Q: What does ML-DFT-HSE06 give for Cr on the Cu site (CrCu) in Ga2Cu2SeS3 (C2) (remark: further charges may be stable)?
A: The transition level below conduction band (+1/0) is 1.03 eV.

Q: What does ML-DFT-HSE06 give for Sr on Ag's site in AgInS2 (I-42d) (remark: further charges may be stable)?
A: The transition level below conduction band (+1/0) is 0.02 eV.